Properties predicted by machine learning (not calculations)

When rhombohedral Mn<sub>2</sub>Ni<sub>6</sub>AlGe (manganese nickel aluminum germanide) [R-3m, No. 166] is calculated with ML-revTPSS, the spontaneous magnetization is 0.810 T.